{"compound": "rhombohedral AgVF6", "space_group": "R-3m, #166", "system": "for T = 300 K", "method": "ML-DFT (r2SCAN)", "frequency below which heat is carried (90%) [cm-1]": 297}